RbLiSe [P4/nmm], (113) surface by ML-r2SCAN+rVV10 -> ionization potential (IP) 3.76 eV
KZrSe2F [Pnma], (100) surface by ML-r2SCAN+rVV10 -> ionization potential (IP) 4.38 eV
NdBO3 [P63mc], (10-11) surface by ML-r2SCAN (remark: 4f levels left out) -> ionization potential (IP) 5.51 eV
In3AlAs4 [I-42m], (102) surface by ML-r2SCAN -> ionization potential (IP) 5.27 eV
Ca3PbSe4 [Pmmm], (102) surface by ML-r2SCAN+rVV10 -> ionization potential (IP) 4.62 eV
Li₂₇Ca₆Sc₆Ge₄As₃S₂₂(31-2) slab [C2/m] by ML-r2SCAN+rVV10 -> ionization potential (IP) 3.71 eV
ErSm₂O₄I(001) slab [P4/mmm] by ML-r2SCAN+rVV10 (remark: 4f levels left out) -> ionization potential (IP) 6.95 eV
RbCuTe(10-11) slab [R-3] by ML-r2SCAN -> ionization potential (IP) 3.26 eV